Machine-learning estimates, not calculations

YSi2 (001) [I4_1/amd]/VP (10-10) [P6_3/mmc]; surrogate r2SCAN+rVV10; work of separation 2 J/m²